Machine-learning estimates, not calculations

compound, space group, system, theory, remark, result
4H-SiC, P63mc, Mg on Si's site next to Si on C's site, ML-HSE06, -, E_bind (positive if bound) for Fermi level at the valence band maximum 3.01 eV
monoclinic hafnia, -, Sc-Ta pair (Sc_Hf–Ta_Hf), ML-predicted HSE06, shallow levels aren't counted, charge-state transition level (0/+) referenced to the VBM 0.34 eV
Si (silicon), -, "Zr hopping between interstitial positions, +4 charge state", ML-estimated r2SCAN, -, migration barrier 1.7 eV
θ-aluminum oxide, "C2/m, no. 12", La-Te pair (La_Al–Te_O), ML-estimated HSE06, shallow levels aren't counted, charge-state transition level (+/2+) referenced to the VBM 1.78 eV